{"formula": "CaThP2", "sg": "R-3m", "xc": "ML-HSEsol", "static relative permittivity": 26.4}
{"formula": "CaLaAgSe2S", "sg": "P-1", "xc": "ML-r2SCAN", "predicted energy gap [eV]": 1.79}
{"formula": "non-crystalline (SiO2)0.601(Al2O3)0.245(Sc2O3)0.154", "xc": "ML-r2SCAN", "remark": "a learned potential made the glass", "energy of formation (E_form) [eV atom⁻¹]": -3.14}
{"formula": "CaZn2O3", "sg": "R-3m", "xc": "ML-HSE06", "predicted energy gap [eV]": 3.36}
{"formula": "HfZrMnCo", "sg": "P4mm", "case": "(001) surface", "xc": "ML-r2SCAN", "workfunction [eV]": 3.78}
{"formula": "Zn", "sg": "P63/mmc", "case": "Mn at infinite dilution", "xc": "ML-r2SCAN", "heat of solution ΔH_sol from the pure element [eV]": 0.14}
{"formula": "junction between In0.4375Ga0.5625As0.1875P0.8125 and AlAs0.8125Sb0.1875 (substrate: Si0.21875Ge0.78125(110))", "xc": "ML-HSE06 + spin-orbit coupling", "remark": "this method failed a lab check", "conduction band step from In0.4375Ga0.5625As0.1875P0.8125 to AlAs0.8125Sb0.1875 [eV]": -0.23}
{"formula": "TiMn3Pt12", "sg": "P4/mmm", "xc": "ML-r2SCAN", "formation energy [eV atom⁻¹]": -0.64}
{"formula": "amorphous C39B38Si13N10 at 3.048 g/cm³", "xc": "ML-r²SCAN+rVV10", "remark": "a learned potential made the glass", "formation energy relative to the pure elements [eV atom⁻¹]": 0.13}
{"formula": "non-crystalline (SiO2)0.679(B2O3)0.282(TiO2)0.038", "xc": "ML-r²SCAN+rVV10", "remark": "a learned potential made the glass", "formation energy relative to the pure elements [eV atom⁻¹]": -2.81}
{"formula": "Rb2SrHgF6", "sg": "Fm-3m", "xc": "ML-HSE06", "predicted energy gap [eV]": 5.05}
{"formula": "HfAu2", "sg": "I4/mmm", "xc": "ML-r2SCAN", "remark": "without LO-TO splitting", "top zone-centre optical mode [cm⁻¹]": 146}
{"formula": "NbWS4", "sg": "P-6m2", "xc": "ML-r²SCAN+rVV10, from the Fermi surface", "mean intraband plasma frequency [eV]": 1.58}
{"formula": "crystalline Ta3SnN4 deposited on a-Al2O3, interfacial oxygen 4.5 nm⁻²", "xc": "ML-r2SCAN", "remark": "a learned potential made the glass", "unrelaxed interfacial separation energy per unit area [J/m^2]": 3.53}
{"formula": "Bi2ScAlO6", "sg": "P21/c", "xc": "ML-HSE06", "ε_inf": 5.69}
{"formula": "Sr3IrC4", "sg": "P4/n", "xc": "ML-r2SCAN", "formation energy [eV atom⁻¹]": -0.23}
{"formula": "KTl2YSi6O15", "sg": "Imma", "case": "Ga on Si's site", "xc": "ML-DD-RSH-CAM", "remark": "further charges may be stable", "(0/−1) acceptor level above the valence band [eV]": 2.29}
{"formula": "MgZn2IrO6", "sg": "R3", "xc": "ML-r2SCAN", "modulus of rigidity (G) [GPa]": 65}
{"formula": "RaY2Si2O7F2", "sg": "P-1", "case": "(10-3) surface, from the bulk band edges", "xc": "ML-r2SCAN", "VBM depth below vacuum [eV]": 7.01}
{"formula": "Cd2TeS", "sg": "P-4m2", "xc": "ML-r²SCAN and r²SCAN+rVV10", "static relative permittivity": 10.1}
{"formula": "Rb3Mg2Cu3HgIr2S4", "sg": "P21", "xc": "ML-HSE06", "predicted energy gap [eV]": 0.56}
{"formula": "Rb2Se3(010) on SnSe(100) [Pnma], coincidence cell 2", "xc": "ML-r²SCAN+rVV10 with HSE06 band edges", "valence band step from SnSe to Rb2Se3 [eV]": -0.40}
{"formula": "GaN(000-1)/PtSn4 interface", "xc": "ML-r²SCAN with HSE06 band edges", "remark": "this method failed a lab check", "n-type SBH [eV]": 1.28}
{"formula": "MgTaO4", "sg": "P-1", "xc": "ML-r2SCAN", "modulus of rigidity (G) [GPa]": 59}
{"formula": "Ti2CeO6", "sg": "Ibam", "case": "(011) face", "xc": "ML-r2SCAN", "VBM depth below vacuum [eV]": 7.38}
{"formula": "Sr2Ag2Zn", "sg": "C2/m", "case": "(111) face", "xc": "ML-r2SCAN", "E_ad of O using r²SCAN [eV]": -1.90}
{"formula": "Ca2CdTeO6", "sg": "P21/c", "xc": "ML-r²SCAN, quasi-harmonic to first order", "direction-averaged linear expansion coefficient α_L(300 K) computed with the r2SCAN functional [ppm/K]": 9.4}
{"formula": "BiV3O6", "sg": "P21/c", "case": "(010) face", "xc": "ML-r²SCAN+U", "VBM depth below vacuum [eV]": 4.63}
{"formula": "Zn4OS3", "sg": "Pmm2", "xc": "ML-HSE06+D3", "formation energy [eV atom⁻¹]": -1.04}
{"formula": "Ta6BiP", "sg": "F4132", "case": "(331) surface", "xc": "ML-r2SCAN", "surface energy γ [J/m^2]": 2.02}
{"formula": "Pb(111)/Nb2C(01−11) interface", "xc": "ML-r²SCAN+rVV10", "remark": "this method failed a lab check", "ideal work of separation [J/m^2]": 1.91}
{"formula": "non-crystalline Fe38Ti13B49 (at.%)", "xc": "ML-r2SCAN", "remark": "a learned potential made the glass", "density ρ [g/cm³]": 6.09}